{"compound": "CdInPSe", "space_group": "R3m", "method": "ML-hybrid DFT (HSE06)", "ion-clamped dielectric constant": 7.67}
{"compound": "AsO₆SiY", "space_group": "P312", "method": "ML-DFT (r2SCAN)", "electronic dielectric permittivity ε_el (r2SCAN meta-GGA)": 3.51}
{"compound": "Ce₂NaO₆Sc", "space_group": "P2₁/m", "method": "ML-PBE0", "ion-clamped dielectric constant": 4.39}
{"compound": "manganese molybdate (MnMoO₄)", "space_group": "P2/c", "method": "ML-HSE06, on the structure from r2SCAN+U", "ion-clamped dielectric constant": 5.35}
{"compound": "HfO₄Sn", "space_group": "P-42₁m", "method": "ML-hybrid DFT (HSE06)", "ion-clamped dielectric constant": 3.99}
{"compound": "Ba₂O₆VY", "space_group": "P2₁/c", "method": "ML-PBEsol+U", "ion-clamped dielectric constant": 6.11}
{"compound": "BiCu₂O₂S₂Y", "space_group": "P4mm", "method": "ML-DFT (r2SCAN)", "ion-clamped dielectric constant": 8.4}
{"compound": "O₅PSb", "space_group": "C2", "method": "ML-r2SCANh", "ion-clamped dielectric constant": 2.97}
{"compound": "AgAsO₂", "space_group": "R-3", "method": "ML-DFT (r2SCAN)", "electronic dielectric permittivity ε_el (r2SCAN meta-GGA)": 4.33}
{"compound": "AgBrCsTeTl", "space_group": "Cmc2₁", "method": "ML-DFT (r2SCAN)", "electronic dielectric permittivity ε_el (r2SCAN meta-GGA)": 6.08}
{"compound": "RaZr2V2Cd3O13", "space_group": "P-1", "method": "ML-DFT (r2SCAN)", "ion-clamped dielectric constant": 4.14}
{"compound": "Ba7Ni2O9", "space_group": "I-42d", "method": "ML-DFT (r2SCAN)", "ion-clamped dielectric constant": 4.43}
{"compound": "Er₃LaS₆", "space_group": "P2₁/m", "method": "ML-DFT (r2SCAN)", "ion-clamped dielectric constant": 6.26}
{"compound": "TlC4O4", "space_group": "I4/mcm", "method": "ML-DFT (r2SCAN)", "electronic dielectric permittivity ε_el (r2SCAN meta-GGA)": 3.65}
{"compound": "Rh₂Se₄Zn", "space_group": "Fd-3m", "method": "ML-DFT (r2SCAN)", "electronic dielectric permittivity ε_el (r2SCAN meta-GGA)": 14.3}
{"compound": "O₄RhTa", "space_group": "P3", "method": "ML-DFT (r2SCAN)", "electronic dielectric permittivity ε_el (r2SCAN meta-GGA)": 8.01}
{"compound": "Cu₂Se₄SiV", "space_group": "I-42m", "method": "ML-r2SCAN and PBEsol+U", "ion-clamped dielectric constant": 11.4}
{"compound": "NaCaBr5", "space_group": "Pnma", "method": "ML-HSEsol", "ion-clamped dielectric constant": 3.63}
{"compound": "Ba₃Hg₅Mg₂S₁₀", "space_group": "P2₁/c", "method": "ML-HSE06, on the structure from r2SCAN+rVV10", "electronic contribution to the relative permittivity at the HSE06 level": 5.41}
{"compound": "CuNa₂P", "space_group": "Cmcm", "method": "ML-hybrid DFT (HSE06)", "ion-clamped dielectric constant": 7.68}
{"compound": "Ga₁₂O₁₇", "space_group": "P6₃mc", "method": "ML-DFT (r2SCAN)", "electronic dielectric permittivity ε_el (r2SCAN meta-GGA)": 3.98}
{"compound": "Ra5Nb2O10", "space_group": "Cmc21", "method": "ML-hybrid DFT (HSE06)", "ion-clamped dielectric constant": 3.90}
{"compound": "LaAs3S6", "space_group": "P21/m", "method": "ML-DFT (r2SCAN)", "ion-clamped dielectric constant": 9.3}
{"compound": "CuGa₂PSe₃Zn", "space_group": "P2/c", "method": "ML-hybrid DFT (HSE06)", "ion-clamped dielectric constant": 7.65}
{"compound": "FeO₈Se₂Sr", "space_group": "P-1", "method": "ML-hybrid DFT (HSE06)", "ion-clamped dielectric constant": 3.06}
{"compound": "rubidium neodymium tetraphosphate (RbNdP₄O₁₂)", "space_group": "P6₃/mmc", "method": "ML-HSE06, on the structure from r2SCAN", "electronic contribution to the relative permittivity at the HSE06 level": 2.37}
{"compound": "Se₆SiSn₂", "space_group": "C2/c", "method": "ML-DFT (r2SCAN)", "electronic dielectric permittivity ε_el (r2SCAN meta-GGA)": 6.76}
{"compound": "Ag₁₅As₃O₂₀P₂", "space_group": "P-4", "method": "ML-DFT (r2SCAN)", "electronic dielectric permittivity ε_el (r2SCAN meta-GGA)": 5.04}
{"compound": "CsCaH3", "space_group": "P63/mmc", "method": "ML-DFT (r2SCAN)", "ion-clamped dielectric constant": 3.22}
{"compound": "Cu₂O₅V", "space_group": "R-3", "method": "ML-r2SCAN+U and PBEsol+U", "ion-clamped dielectric constant": 16.6}
{"compound": "Se₅Si₂Sr₂", "space_group": "P2₁/c", "method": "ML-r2SCAN and r2SCAN+rVV10", "ion-clamped dielectric constant": 5.70}
{"compound": "AsPSiZn", "space_group": "Cc", "method": "ML-hybrid DFT (HSE06)", "ion-clamped dielectric constant": 9.6}